HgCd3Te4 (space group P-43m), Te on Hg's site, in the growth that favours it most / ML-r2SCAN+rVV10 with HSE06 band edges (remark: further charges may be stable) / defect formation energy at the valence band maximum (q = +1) 1.15 eV